Formula	Functional	Specific interface energy γi [J/m2]
Hf2Si on AlP(001)	ML-DFT (r2SCAN)	0.81
Lu/InP(100) interface	ML-DFT (r2SCAN)	-3.23
Pd on Si(110), with segregated C	ML-DFT (r2SCAN)	-3.43
ZrIr3/CdSe(000-1) interface	ML-DFT (r2SCAN)	0.60
Ta2B/InAlAs2(001) interface	ML-DFT (r2SCAN)	1.30
V3Ir/InAs(110) interface	ML-DFT (r2SCAN)	1.30
Hf3Rh5 on AlGaSb2(001)	ML-DFT (r2SCAN)	0.62
ZrZn/Ga2AsSb(110) interface	ML-DFT (r2SCAN)	0.00
CaBi2 on Si(001), with segregated Cl	ML-DFT (r2SCAN)	-0.01
AuCu/AlGaAs2(110) interface	ML-DFT (r2SCAN)	0.79
Y3Si5/AlSb(110) interface	ML-DFT (r2SCAN)	0.24
NbSn2/diamond(110) interface	ML-DFT (r2SCAN)	3.95
TaIr3 on 4H-SiC(000-1)	ML-DFT (r2SCAN)	1.47
BeCu/InAlP2(001) interface	ML-DFT (r2SCAN)	1.06
ScGa2/InGaP2(110) interface	ML-DFT (r2SCAN)	0.32
YPt3/6H-SiC(0001) interface	ML-DFT (r2SCAN)	1.03
ErPt2 on AlSb(001)	ML-DFT (r2SCAN)	0.18
Rh2Ge/AlGaAs2(001) interface	ML-DFT (r2SCAN)	0.73
CoSb/BAs(110) interface	ML-DFT (r2SCAN)	1.40
HfN/Si(110) interface	ML-DFT (r2SCAN)	1.37
IrTe2 on AlGaAs2(001)	ML-DFT (r2SCAN)	0.70
Mo3Si/AlGaN2(000-1) interface	ML-DFT (r2SCAN)	1.69
FePt/AlGaN2(0001) interface	ML-DFT (r2SCAN)	1.83
NbCo2Ga/N-terminated diamond(111) interface	ML-DFT (r2SCAN)	5.07